Estimates, from a fitted model

For each compound: ML-estimated band gap [eV]; ML-estimated melting point T_m [kelvins]; ML-estimated formation enthalpy [eV/atom]; ML-estimated heat conductivity [W/(m K)]; ML-estimated incompressibility [GPa]
Zn0.2Fe0.8Te = 0.67 1148 -0.22 2.52 36
Ag0.9Na0.1Cl = 3.0 679 -0.76 0.357 38
In0.15Ga0.85N = 2.8 2006 -0.61 27.6 180
AlSiH9C3OF2 = 6.6 396 -0.92 2.29 12
LuAsS4 = 2.4 1176 -0.95 2.32 42
GeSe3 [P21/m] = 1.6 676 -0.23 1.72 18
AlO [Fm-3m] = 3.5 1914 -2.77 26.4 150
YAg3Te3 = 0.63 1208 -0.64 0.472 44
NbBaTeO = 0.65 1770 -1.88 2.29 65
YKSe4 = 1.8 1174 -1.34 1.32 37
RbNbSe2 = 1.0 1580 -1.15 2.67 65
YbH4C5O8 = 3.6 667 -1.31 2.75 25
Cu0.85Al1.15Se1.9 = 2.6 1372 -0.82 2.72 70
Ag5AsCa2S6 = 2.0 1115 -0.75 0.335 50
Ti0.49Zr0.51O2 = 3.6 2207 -3.50 3.72 170
KSbTe3 = 0.8 708 -0.43 0.77 19
Mg0.92Zn0.08O = 7.0 2513 -3.02 11.7 160
InRb2Br5 = 3.5 757 -1.56 0.53 12
Mg0.93Ti1.07S2 = 1.0 1906 -1.61 4.39 100
Ce0.94Dy0.06Zn3P3 = 0.46 1504 -0.74 2.95 74
CH5N2HgBr3 [Pm-3m] = 3.1 419 -0.30 0.68 11
As2S2.95O0.05 = 2.5 579 -0.19 1.62 14
NdFe2SrIO8 = 2.1 1472 -2.19 1.73 110
CuAl0.9Fe0.1Cl4 = 3.4 565 -1.45 0.93 17